* Rb₄O(CO₃) (P3̄m1, trigonal): ML-r2SCAN predicted band gap 2.49 eV
* FeRh15O24 (C2), (001) surface: ML-r2SCAN+U+rVV10 valence band maximum below the vacuum level 5.52 eV
* CsLiYCl₅ (C2/c, monoclinic): ML-r2SCAN+rVV10 enthalpy of formation -2.48 eV/atom
* SrMgTi₂O₆ (Pmc2₁, orthorhombic): ML-r2SCAN electron effective mass m* 1.51 m0
* Cs2CeAcS4 (P2/m): ML-HSE06 predicted band gap 3.02 eV
* crystalline Hf₃MoC₄/amorphous Al₂O₃, with 2 interfacial O atoms per nm²: ML-r2SCAN (remark: a learned potential made the glass) unrelaxed work of separation 3.29 J/m²
* In₀.₈₁₂₅Al₀.₁₈₇₅As₀.₁₈₇₅Sb₀.₈₁₂₅/InSb heterojunction (substrate: InP₀.₁₂₅Sb₀.₈₇₅(001)): ML-HSE06 + SOC (remark: this method failed a lab check) CBM of InSb relative to In₀.₈₁₂₅Al₀.₁₈₇₅As₀.₁₈₇₅Sb₀.₈₁₂₅ 0.03 eV
* amorphous Ge₈Te₄₄In₄₈: ML-r2SCAN (remark: a learned potential made the glass) static k value 25.9
* BeTe (F-43m), I on Te's site, in the growth that favours it most: ML-r2SCAN with HSE06 band edges (remark: further charges may be stable) formation energy for EF in the middle of the band gap 1.32 eV
* Ta(110) coating on CeO₂(111): ML-r2SCAN+rVV10 (remark: this method failed a lab check) ideal work of separation (W_sep) 2.92 J/m²
* Be₂GeO₄ (Cmc2₁, orthorhombic): ML-r2SCAN0 ε(0) 8.3
* SrHf4(AsO4)6 (R-3): ML-r2SCAN enthalpy of formation -2.36 eV/atom
* SrMg2As2 (P-3m1): ML-r2SCAN enthalpy of formation -1.17 eV/atom
* Ti5ZnB8 (P-6m2), (20-21) surface: ML-RPBE oxygen adsorption energy calculated with the RPBE functional -2.50 eV
* Pt₃TaSi₂ (P2₁/m, monoclinic): ML-HSE06 predicted band gap 0.00 eV
* LiCeAl₂N₄ (Pmma, orthorhombic): ML-r2SCAN shear modulus of elasticity 96 GPa
* Mg3HfZrO7 (P21): ML-r2SCAN high-frequency dielectric constant 3.73
* RbLuSeSO8 (P2/m), at 300 K: ML-r2SCAN isotopically pure lattice thermal conductivity 0.97 W/m-K
* Ca₂Bi (I4/mmm, tetragonal): ML-PBEsol + SOC resistivity ρ at 300 K 91 micro-ohm cm
* CaV6Fe2Pb2O20 (P-1), at 300 K: ML-r2SCAN+U isotopically pure lattice thermal conductivity 1.57 W/m-K
* Fe impurity in Co at T = 450 K: ML-r2SCAN Gibbs free energy of grain boundary segregation -0.16 eV
* Nb3Ta8C7 (C2/m), (40-3) surface: ML-r2SCAN surface energy σ 2.35 J/m²
* W2O3(PO4)2 (P21/c): ML-r2SCAN+U shear modulus of elasticity 40.5 GPa
* Hf₂FeB₂ (P4/mbm, tetragonal), (100) surface: ML-r2SCAN work function Φ 3.94 eV